* ML PbI2 on a Hf(0001) electrode: ML-r2SCAN+rVV10 with HSE06 band edges (remark: this method failed a lab check) n-SBH 1.18 eV
* ML Sb2Te3 on an AuIn2(111) electrode: ML-r2SCAN+rVV10 with HSE06 band edges (remark: this method failed a lab check) n-SBH -0.23 eV
* ML HfS2 on a HfTe2 electrode: ML-r2SCAN+rVV10 with HSE06 band edges (remark: this method failed a lab check) n-SBH 0.26 eV
* ML α-In2Se3 (tetrahedral In down) on a PdBi2 electrode: ML-r2SCAN+rVV10 with HSE06 band edges (remark: this method failed a lab check) n-SBH 0.13 eV
* ML BiOCl on an Au(111) electrode: ML-r2SCAN+rVV10 with HSE06 band edges (remark: this method failed a lab check) n-SBH 0.13 eV
* ML InSe on a HfTe2 electrode: ML-r2SCAN+rVV10 with HSE06 band edges (remark: this method failed a lab check) n-SBH 0.81 eV
* monolayer WSe2 on Ni(111): ML-r2SCAN+rVV10 with HSE06 band edges (remark: this method failed a lab check) n-SBH 0.83 eV
* ML HfS2 on a Ta(100) electrode: ML-r2SCAN+rVV10 with HSE06 band edges (remark: this method failed a lab check) n-SBH 0.52 eV